1. monoclinic K2AlP2S7 [#12], for T = 300 K: ML-r2SCAN+rVV10 lattice thermal conductivity without isotope scattering 0.76 W m⁻¹ K⁻¹
2. triclinic ZrCd5Te8S [#1], for T = 300 K: ML-r2SCAN+rVV10 lattice thermal conductivity without isotope scattering 0.91 W m⁻¹ K⁻¹
3. Pb7Sb4Te13 [P-1], temperature: 300: ML-r2SCAN+rVV10 isotopically pure average lattice thermal conductivity at 300 K (r2SCAN, BTE) 0.56 W m⁻¹ K⁻¹
4. MnZrHfO6 [P42nm], at 300 K: ML-r2SCAN+U lattice thermal conductivity without isotope scattering 9.3 W m⁻¹ K⁻¹
5. monoclinic Cs6AgBr5 [#12], temperature: 300: ML-r2SCAN+rVV10 isotopically pure average lattice thermal conductivity at 300 K (r2SCAN, BTE) 0.54 W m⁻¹ K⁻¹
6. monoclinic C4H8O2S2 [#14], for T = 300 K: ML-DFT (r2SCAN) lattice thermal conductivity without isotope scattering 1.75 W m⁻¹ K⁻¹
7. monoclinic Sr5ZrGeO8 [#12], temperature: 300: ML-DFT (r2SCAN) isotopically pure average lattice thermal conductivity at 300 K (r2SCAN, BTE) 1.65 W m⁻¹ K⁻¹
8. tetragonal Ba3TiO5 [#140]: ML-DFT (r2SCAN) isotopically pure average lattice thermal conductivity at 300 K (r2SCAN, BTE) 1.33 W m⁻¹ K⁻¹